Surrogate-model predictions

film of tetragonal TmOI(001) on orthorhombic Sb2S3(100)
functional: ML-estimated r²SCAN+rVV10
ideal work of separation: 0.19 J m⁻²

Tl(0001) on ZrO2(210) (polar orthorhombic hafnia structure)
functional: ML-estimated r²SCAN+rVV10
remark: this method failed a lab check: a work of adhesion's change between two substrates
ideal work of separation: 0.61 J m⁻²

Im-3m Nb(111) on Fm-3m ZrB12(111)
functional: ML-estimated r²SCAN+rVV10
ideal work of separation: 5.37 J m⁻²

film of hexagonal Ti5Si3(10-10) on hexagonal PdTe(0001)
functional: ML-estimated r²SCAN+rVV10
ideal work of separation: 3.97 J m⁻²

Ti(0001) on TaC(001) (rock salt structure)
functional: ML-estimated r²SCAN+rVV10
remark: this method has passed no lab check, and failed one on pairs that react
ideal work of separation: 3.95 J m⁻²

film of orthorhombic Cr3C(011) on orthorhombic Ir2Si(001)
functional: ML-estimated r²SCAN+rVV10
ideal work of separation: 5.02 J m⁻²

film of cubic CdSe(110) on orthorhombic Sc2Te3(001)
functional: ML-estimated r²SCAN+rVV10
ideal work of separation: 0.9 J m⁻²

film of tetragonal AgYTe2(100) on tetragonal CaCrO4(101)
functional: ML-estimated r²SCAN+rVV10
ideal work of separation: 0.54 J m⁻²

film of hexagonal TaSi2(0001) on cubic ZrW2(111)
functional: ML-estimated r²SCAN+rVV10
ideal work of separation: 5.26 J m⁻²

film of hexagonal TiSe(10-10) on monoclinic ZnWO4(111)
functional: ML-estimated r²SCAN+rVV10
remark: this method failed a lab check: work of separation
ideal work of separation: 0.76 J m⁻²

R-3m Ca2Pt3O8(0001) on R-3 MgPSe3(0001)
functional: ML-estimated r²SCAN+rVV10
ideal work of separation: 0.36 J m⁻²

film of cubic RuAl(111) on rhombohedral Bi2Te2Se(0001)
functional: ML-estimated r²SCAN+rVV10
remark: this method failed a lab check: work of separation
ideal work of separation: 2.52 J m⁻²